Values estimated by a neural network for possibly hypothetical materials (not calculations)

ML-r2SCAN meta-GGA predicts that the (131) surface of Ga5Pt (space group Cmmm) has a specific surface energy of 0.55 J m⁻².
ML-r2SCAN meta-GGA predicts that the (210) surface of Y2SnGa2 (space group P4/mbm) has a specific surface energy of 1.05 J m⁻².
ML-r2SCAN+rVV10 gives the (10-12) surface of Dy3CoAlS7 (space group P63) a specific surface energy of 0.95 J m⁻².
ML-r2SCAN meta-GGA gives the Fr$_{2}$GaTe$_{2}$I(110) surface (space group No. 119) a specific surface energy of 0.13 J m⁻².